Assume the ML-estimated enthalpy of formation of LiPBr9N5 is -0.14 eV/atom.